Estimates only: a machine-learned model predicted what each named method would give, and no value below is a calculation or measurement. Some random noise has been added.

At the ML-predicted r2SCAN level, the segregation energy (energy change on moving the dopant from inside the semiconductor to its most stable interface site) for the MoSi2/Ge(110) interface with one Ga atom in place of a host Ge atom (remark: an idealized interface) is -0.2 eV.
Turning to substitutional B at the PtPb4/Ge(111) interface (remark: an idealized interface), the ML-predicted r2SCAN interfacial segregation energy (energy at the preferred interface site, taking the semiconductor interior as zero) amounts to 0.0 eV.
Density functional theory with ML-predicted r2SCAN puts the best-site segregation energy for Bi on a host lattice site at the Sc5Si3/Ge(001) interface (remark: an idealized interface) at -1.5 eV.
The ML-predicted r2SCAN prediction for the dopant segregation energy (best interface site relative to the semiconductor interior, negative if the interface is preferred) of the Cl interstitial at the interface that Si(001) forms with YIr (remark: an idealized interface) is -3.57 eV.
We consider C occupying one Si site in the interfacial region of Y3Ge5/Si(111) (remark: an idealized interface), for which the ML-predicted r2SCAN segregation energy (minimum dopant energy over interface sites minus its energy within the semiconductor) is 0.0 eV.
ML-predicted r2SCAN predicts the interfacial dopant segregation energy for the Ni interstitial at the interface of TaPd3 (relaxed from COD 1523443) on Ge(001) (remark: an idealized interface) to be -1.0 eV.
In the case of substitutional C at the boundary between SiGe(110) and a film of Cr3Si (remark: an idealized interface), the bulk-to-interface transfer energy (dopant energy at the best interface site minus that in the semiconductor) from ML-predicted r2SCAN is -1.60 eV.
[ML-predicted r2SCAN] The segregation energy (energy change on moving the dopant from inside the semiconductor to its most stable interface site) for one Hf atom in an interstitial position at the plane of contact between Ti5Ge3 (Mn5Si3 type) and SiGe(110) (remark: an idealized interface) is -1.49 eV.
Property: best-site segregation energy (interface minus semiconductor interior); system: an extra Pd atom between lattice sites at the boundary between Si(111) and a film of CaGe2 (remark: an idealized interface); ML-predicted r2SCAN value: -0.9 eV.
Result for an interstitial Cl atom where PdGa meets Si(110) (remark: an idealized interface), ML-predicted r2SCAN level, dopant segregation energy (best interface site relative to the semiconductor interior, negative if the interface is preferred): -3.42 eV.
ML-predicted r2SCAN predicts the energy of segregation (dopant at the optimal interface site minus dopant in the semiconductor) for the Bi-on-Si substitution at the interface of Mo on Si(111) (remark: an idealized interface) to be -1.1 eV.
Estimated segregation energy per dopant atom for the N interstitial at the interface of SiGe(110) with an overlayer of Ca5Ge3 (relaxed from COD 1525750) (remark: an idealized interface) (ML-predicted r2SCAN): -2.4 eV.
Modelling a substitutional Zn atom at the junction of Os and Ge(110) (remark: an idealized interface) with ML-predicted r2SCAN, one finds that the segregation energy (final minus initial energy as the dopant leaves the semiconductor interior for the best interface site) is -1.1 eV.
For a system consisting of substitutional Se at the interface that SiGe(110) forms with IrGe (remark: an idealized interface), the ML-predicted r2SCAN dopant segregation energy is -2.4 eV.
Property: interface segregation energy (lowest-energy interface site minus semiconductor bulk site); system: one C atom in place of a host Si atom at the plane of contact between Ga and Si(111) (remark: an idealized interface); ML-predicted r2SCAN value: -0.08 eV.
